# Values estimated by a neural network for real and hypothetical materials (not first-principles results)

| Compound | Symmetry | Method | Predicted energy gap [eV] |
|---|---|---|---|
| calcium metaborate | C2/c, monoclinic | ML-HSE | 7.9 |
| LaY2GaO6 | Pna21, orthorhombic | ML-HSE | 5.6 |
| Cs2SrBi2 | R-3m, rhombohedral | ML-HSE06+D3 | 0.4 |
| SrSc2O(BO3)2 | R32 | ML-HSE | 6.2 |
| AgScS2 | P63/mmc, hexagonal | ML-HSE | 2.4 |
| Li2Be2Cd2Mo3Se8 | P1, triclinic | ML-G0W0 with spin-orbit coupling | 1.8 |
| K4Sr2SnAs4 | Cc | ML-HSE | 1.2 |
| NaCu7Ga8Te16 | I-4, tetragonal | ML-HSEsol | 1.4 |
| trirutile-type Al2TeO6 | - | ML-HSE | 4.4 |
| Ba13Al6Ge8O | C2/m | ML-HSE | 0.0 |
| La3Fe3Mo10Ir3C3N6 | Pmmm | ML-HSE | 0.0 |
| CaBi(AsO4)2 | I-4, tetragonal | ML-HSE | 0.0 |
| PbZrO4 | P2/c, monoclinic | ML-HSE | 3.3 |
| Rb18La5SnTa12O36 | Cm, monoclinic | ML-HSE | 0.8 |
| Y2CClF | P3m1, trigonal | ML-HSE | 1.9 |
| Li3InF6 | P31c, trigonal | ML-HSE | 7.6 |
| Ta2S5 | Fddd, orthorhombic | ML-HSE | 0.4 |
| Tl2HfTe3 | C2/m, monoclinic | ML-HSE | 0.7 |
| K2TlInBr4 | P2/m, monoclinic | ML-HSE | 3.5 |
| NaLiThS3 | P21/m, monoclinic | ML-HSE | 3.3 |
| Mg2ZnAsN | P21/m, monoclinic | ML-HSE | 1.5 |
| NaLa5S8 | I-4, tetragonal | ML-HSE | 2.8 |
| Na3Ta3TiGe2O15 | P-1, triclinic | ML-HSE | 4.7 |
| ZrPu2O6 | P42/mnm, tetragonal | an ML model of an optimally tuned hybrid with spin-orbit coupling | 3.1 |
| MnC4H2N8·6H2O | P-1, triclinic | ML-HSE | 2.4 |
| ZnIn2Se4 | R3m | ML-HSE | 0.4 |
| ordered Cs0.5K0.5YbTl | P4mm, tetragonal | ML-HSE | 0.0 |
| CsPb2CrBr8 | Pc, monoclinic | ML-HSE | 2.6 |
| CsPt2S3 | P-3m1, trigonal | ML-HSE | 2.2 |
| BaSrBiSi2O2Te4F3 | P-4m2 | ML-HSE | 1.1 |
| KCuSrNb6Cl18 | R3 | ML-GW (G₀W₀@r2SCAN) | 2.0 |
| In2PbP2 | P63/mmc, hexagonal | ML-HSE | 0.0 |